Estimates, from a fitted model

Columns: ML-estimated bulk modulus [gigapascals]; ML-estimated Debye temperature [kelvin]
NaBi0.83Fe0.17Si2O6, 78 432
In₀.₈Mn₀.₂, 54 237
CoMoV, 239 422
Cl₄H₃Rb, 9.4 173
AsCaLiO₄, 72 475
CMgTiZr, 104 453
Co₂GeNd₂O₁₂P₂, 112 457
cubic Ca₀.₄Sr₀.₆Ni₃Si₀.₃₂ (Pm-3m), 111 328
Fe₀.₈₂Mg₁.₁₈SiO₄, 144 643
CdRu4Ge12 (Im-3), 134 361
Ge₀.₄₇₅Pb₀.₄₇₅Se, 38.7 165
BiF₆NaNi, 57 318
MgPbO3, 139 407
Bi₀.₇₇Sb₀.₂₃, 34.6 130
MgN, 106 710
BiInTe₃, 33.3 149
Sr12La3Fe3Se2S19, 56 273
calcium dodecaboride, 194 1170
LuNbO₆Sr₂, 147 437
Pt₃S₂, 163 247
As₂O₇W, 42.3 312
SmMnO₂.₈₅S₀.₁₅, 147 419
Fe₁.₄Bi₃.₆S₇, 40.0 208
CoO₇SiSmW, 123 420